Estimates for ideal, clean interfaces

compound, theory, remark, work of separation [J/m²]
TiAl(101) on YVO4(100) (zircon type), ML-estimated r2SCAN+rVV10, this method failed a lab check: a work of adhesion's change between two substrates, 1.6
CsCl-type SmRh(110)/orthorhombic SrHfO3(010), ML-estimated r2SCAN+rVV10, this method failed a lab check: work of separation, 2.09
tetragonal Zr3Te(100)/orthorhombic SrNbO3(010), ML-estimated r2SCAN+rVV10, -, 2.66
Cr(110) on RuB2(110) (ruthenium diboride type), ML-estimated r2SCAN+rVV10, "this method has passed no lab check, and failed one on pairs that react", 4.81
cubic YPt3(110)/orthorhombic VB(001), ML-estimated r2SCAN+rVV10, -, 4.88
F-43m CuI(100) on Pbam PbZrO3(001), ML-estimated r2SCAN+rVV10, -, 0.69
P4/nmm ZrS(001) on Pm-3m Pd3Sn(100), ML-estimated r2SCAN+rVV10, -, 1.93
cubic Ir(110)/TiSi2-type RuAl2(111), ML-estimated r2SCAN+rVV10, this method failed a lab check: work of separation, 5.06
monoclinic MoO2(100)/orthorhombic AuSn4(001), ML-estimated r2SCAN+rVV10, -, 0.75
tetragonal CuAl2(110)/hexagonal Mo2GaC(0001), ML-estimated r2SCAN+rVV10, -, 4.2
P63/mmc C(0001) on F-43m BN(100), ML-estimated r2SCAN+rVV10, this method failed a lab check: work of separation, 0.44
L12 ThRh3(100)/tetragonal InGaP2(100) [zincblende (110)], ML-estimated r2SCAN+rVV10, this method failed a lab check: work of separation, 4.22
cubic CoGa(111)/fluorite-type PtIn2(111), ML-estimated r2SCAN+rVV10, -, 2.35
tetragonal Hf5Te4(100)/cubic CdSe(110), ML-estimated r2SCAN+rVV10, this method failed a lab check: work of separation, 0.38
Imma BaAg2(011) on Im-3m Li(100), ML-estimated r2SCAN+rVV10, -, 0.89
Pt(001) on Mo2N(001) (anti-anatase type), ML-estimated r2SCAN+rVV10, "this method has passed no lab check, and failed one on pairs that react", 4.2